Machine-learning estimates for possibly hypothetical materials (not simulated directly)

Within ML-r2SCAN+rVV10, a single Ag ↔ Ru site swap in monoclinic AgRuS3 (silver ruthenium sulfide) (P2_1/c, No. 14) (charge: 0) is found to have a swap energy ΔE_swap for two nearby atoms of 2.23 eV.

Within ML-r2SCAN+rVV10, a (001) slab of monoclinic Sr2Pd3Bi2 intermetallic (C2/m, No. 12) is found to have an E_surf of 0.71 J m⁻².

A (100) slab of orthorhombic Ca2Y4NiSn4 intermetallic (Imm2, No. 44) was studied in ML-r2SCAN, where its work function equals 3.52 eV.

Within ML-r2SCAN, Ir on O-terminated diamond(001) is found to have a γ_int of 1.49 J m⁻².

a crystalline Ti3RuC4 gate on ZrO2 was studied in ML-r2SCAN (remark: a learned potential made the glass), where its ideal work of separation with unrelaxed surfaces equals 1.67 J m⁻².

A (10-10) slab of trigonal Fe2Zn intermetallic (P-3m1, No. 164) was studied in ML-r2SCAN, where its work function equals 4.30 eV.

The (110) surface of Mn (Im-3m) was studied in ML-RPBE, where its E_ads(C) from RPBE equals 1.41 eV.

Within ML-r2SCAN+rVV10, a (0001) slab of rhombohedral CdI (cadmium iodide) (R-3m, No. 166) is found to have an E_surf of 0.10 J m⁻².

glassy lanthanum barium aluminum tungsten oxynitride (Ba/(La+Ba+Al+W) = 0.24, Al/(La+Ba+Al+W) = 0.15, W/(La+Ba+Al+W) = 0.08, N/(N+O) = 0.58) was studied in ML-r2SCAN+rVV10 (remark: a learned potential made the glass), where its formation energy per atom equals -2.15 eV atom⁻¹.

tetragonal ScCuSeO6 (P4_2nm, No. 102) was studied in ML-HSE06, where its estimated Eg equals 1.91 eV.

Within ML-r2SCAN, Al and In on each other's sites in InAlP2 (P-4m2) (charge: 0) is found to have a swap energy ΔE_swap for two nearby atoms of -0.08 eV.

glassy Si-N-C-H (33 at.% N, 13 at.% C and 7 at.% H, balance Si, 2.765 g/cc) was studied in ML-r2SCAN (remark: a learned potential made the glass), where its static dielectric constant equals 10.1.

Ca2SnGeTeS6 (P1) was studied in an ML model of an optimally tuned hybrid with spin-orbit coupling, where its estimated Eg equals 2.28 eV.

Within ML-r2SCAN and r2SCAN+rVV10, orthorhombic Mg2ZnBiSb (magnesium zinc bismuth antimonide) (Cmc2_1, No. 36) is found to have an εs of 28.3.

Within ML-r2SCAN+rVV10 with HSE06 band edges, Fm-3m Ca(110) on R-3m NaTmS2(0001) (remark: this method failed a lab check; 4f levels left out) is found to have an n-type Schottky barrier height of 0.13 eV.

an Ir(001) coating on VSi-terminated V3Si(001) (A15 structure) was studied in ML-r2SCAN+rVV10 (remark: this method failed a lab check), where its work of separation equals 5.93 J m⁻².